# A fitted model's guesses for materials that may not exist (not first-principles results)

We ran ML-r²SCAN on InAlC2 [P-4m2, No. 115] (remark: without LO-TO splitting) and found that its top optical phonon is 985 cm-1.
When the In0.625Al0.25Ga0.125As–Zn0.6875Mg0.3125Te heterointerface on a (001) InP substrate is calculated with ML-HSE06+SOC (remark: this method failed a lab check), the hole barrier from the first layer into the second is -0.05 eV.
We ran ML-r²SCAN on a-SiO2/(C,P)Ox/a-HfO2 (C:P = 50:50 in the interlayer) (remark: a learned potential made the glass; this method failed a lab check; the HfO2 is largely crystalline) and found that its threshold shift is -0.577 V.
We ran ML-HSE on the (11-21) face of BaHg2S2 [P-3m1, No. 164] (from the bulk band edges) and found that its ionization energy is 4.72 eV.
When In0.25Ga0.75P/InAs on In0.375Al0.625As(001) is calculated with ML-HSE06+SOC (remark: this method failed a lab check), the electron barrier from the first layer into the second is -0.72 eV.
We ran ML-RPBE on the (100) face of Ga3TaCo4 [I4/mmm, No. 139] and found that its adsorption energy of CO by RPBE is -1.70 eV.
We ran ML-r2SCAN+rVV10 on a film of Pd(111) on monoclinic tungsten trioxide-type WO3(010) (remark: this method failed a lab check) and found that its work of separation is 0.63 J/m².
When non-crystalline 72.3PbO–13.9Bi2O3–6.6Ga2O3–7.2ZrO2 (mol%) is calculated with ML-r²SCAN (remark: a learned potential made the glass), the static dielectric constant is 20.0.
We ran ML-HSE06 on a learned potential's paths on Mg diffusing interstitially in MgSnAs2 [I-42d, No. 122] (ion charge: 2, path: the easiest) and found that its migration barrier is 0.72 eV.
When a-SiO2/(Ac,P)Ox/a-HfO2 (Ac:P = 75:25 in the interlayer) is calculated with ML-r²SCAN (remark: a learned potential made the glass; this method failed a lab check; the HfO2 is largely crystalline), the threshold shift is -0.564 V.
When neutral v_Nb in NbTe2 [R3m, No. 160] (Nb-rich conditions) is calculated with ML-r2SCAN+rVV10, the defect formation energy is 3.61 eV.
When Ca2AcO3 [Immm] is calculated with ML-GGA-PBEsol, the phonon-limited resistivity at 300 K is 28.0 μΩ cm.
When Y3BiN2 [C2] is calculated with ML-r²SCAN, the energy of formation is -1.54 eV/atom.
We ran ML-r²SCAN on the (001) face of YNb2O3 [P-1, No. 2] and found that its surface energy is 1.29 J/m2.
When RbLiMnTe2 [I-4m2, No. 119] is calculated with ML-r2SCAN+rVV10, the mean lattice thermal conductivity with one isotope of each element at 300 K by the Boltzmann equation in r2SCAN is 1.72 W/(m K).
We ran ML-r2SCAN with HSE06 band edges on Mg on In's site in Cu2In2SeS3 [C2] (in the growth that favours it most) (remark: further charges may be stable) and found that its formation energy with Fermi level in mid gap is 0.43 eV.
When BaCu(TeO4)2 [P-1] is calculated with ML-r2SCAN+U, the estimated band gap is 1.98 eV.
When the Ir3Au–SiO2 interface is calculated with ML-r²SCAN (remark: a learned potential made the glass; this method failed a lab check), the effective work function is 4.77 eV.
We ran ML-r2SCAN with HSE06 band edges on Na_Ca in Li4Ca2MgSi2N6 [C2/m, No. 12] (remark: further charges may be stable) and found that its transition level above valence band (0/-1) is 0.84 eV.
When Pb(111) on Si-ended Mo3Si(110) (A15 structure) is calculated with ML-r2SCAN+rVV10 (remark: this method failed a lab check), the work of separation is 1.42 J/m².
We ran ML-r2SCAN+rVV10 with HSE06 band edges on a BP(110) [F-43m]/SrCN2(01-12) [R-3m] stack and found that its valence offset (film less substrate) is 2.07 eV.
We ran ML-r²SCAN on an isolated Pd solute atom in Ta [P63/mmc, No. 194] and found that its heat of solution from its element is -0.58 eV.
When Ba0.5Pb0.5Sn0.5Ti0.5O3/Ca0.5Pb0.5Sn0.5Ti0.5O3 on CaZrO3(001) is calculated with an ML model of a dielectric-dependent hybrid+SOC (remark: this method failed a lab check), the electron barrier from the first layer into the second is 0.09 eV.
When FeOF [P2/c] is calculated with ML-HSE, the electronic permittivity is 4.04.